Estimates for ideal, clean interfaces

Al(111) on TiB(101) (FeB structure) by ML-r²SCAN+rVV10 (remark: this method has passed no lab check, and failed one on pairs that react) => ideal work of separation 3.02 J/m^2
CrO2(110) (P42/mnm) grown on TiIr3(100) (Pm-3m) by ML-r²SCAN+rVV10 => ideal work of separation 3.09 J/m^2
P6/mmm BaAg5(10-10) on C2/c CaGa4O7(100) by ML-r²SCAN+rVV10 (remark: this method failed a lab check: work of separation) => ideal work of separation 2.01 J/m^2
NiAl(110) (Pm-3m) grown on GdScO3(100) (Pnma) by ML-r²SCAN+rVV10 (remark: this method failed a lab check: work of separation) => ideal work of separation 1.52 J/m^2
SrMoO4(001) (I41/a) grown on Sr4As2O(001) (I4/mmm) by ML-r²SCAN+rVV10 => ideal work of separation 0.58 J/m^2
LaInO3(100) (Pnma) grown on YScO3(001) (Pnma) by ML-r²SCAN+rVV10 => ideal work of separation 2.7 J/m^2
WN(10-10) (P-6m2) grown on ScPdSb(100) (F-43m) by ML-r²SCAN+rVV10 (remark: this method failed a lab check: work of separation) => ideal work of separation 1.39 J/m^2
Mo5Si3(110) (I4/mcm) grown on SrCl2(110) (Fm-3m) by ML-r²SCAN+rVV10 (remark: this method failed a lab check: work of separation) => ideal work of separation 0.93 J/m^2